Estimated by a model fitted to DFT

ML-r2SCAN+rVV10 predicts that the K(100)/NiSi2(110) interface has a work of separation (WoS) of 1.1 J/m^2.